ML estimates for possibly hypothetical materials (not calculations).

Calculations on a KTa(PO₄)₂(0 0 1) slab (space group C2/m) with ML-DFT (r2SCAN) yield an ionization potential of 6.08 eV.
With ML-DFT (r2SCAN), we obtain for a Fe₄Mn₅Al₁₀(0001) slab (space group R3̄m) a workfunction of 4.19 eV.
With ML-DFT (r2SCAN), we obtain for Ba6Ga13Sn9Au2 (space group Cm) a plasma frequency of 2.77 eV.
With ML-r2SCAN+rVV10, we obtain for tetragonal ZrO₂(001) grown on rhombohedral PdCoO₂(011̄2) (remark: this method failed a lab check) a separation work of 1.62 J/m².
With ML-hybrid DFT (HSE06), we obtain for C₅H₁₀Br₃MoO₂ (space group P1̄) a predicted band gap of 2.62 eV.
Calculations on YAsTe (space group Pnma) with ML-DFT (r2SCAN) yield a predicted band gap of 0.12 eV.
With ML-DFT (r2SCAN), we obtain for BaCaBN₂I (space group R3m) a formation energy per atom of -1.48 eV per atom.
Calculations on Sr2Sn (space group Fm-3m) with ML-hybrid DFT (HSE06) yield a predicted band gap of 0.75 eV.
With ML-r2SCAN+rVV10, we obtain for Sn4Sb3 (space group I-43d) a formation energy per atom of 0.05 eV per atom.
With ML-DFT (r2SCAN), we obtain for Mg₆Cu₁₁Pd₁₂Au₂ (space group P6₃/mcm) a modulus of rigidity (G) of 47.7 GPa.
Calculations on amorphous Si45Ta32Mg15Al8 oxynitride with 28% N with an ML model of a learned potential yield a density ρ of 4.66 g cm⁻³.
With ML-r2SCAN+rVV10, we obtain for rhombohedral GeTe(112̄0) grown on tetragonal CuGaSe₂(110) (remark: this method failed a lab check) a separation work of 0.48 J/m².